crystal	method	grain boundary segregation free energy [eV]
Fe in Au at 450 K	ML-r2SCAN	-0.1